Surrogate-model predictions for possibly hypothetical materials:

formula  space group  system  functional  result
Y3CoAu2  P4/mmm  -  ML-DFT (r2SCAN)  shear modulus 38.0 GPa
Zn2OS  P3m1  neutral zinc monovacancy (V_Zn), Zn-rich chemical potentials  ML-r2SCAN+rVV10  formation energy 4.13 eV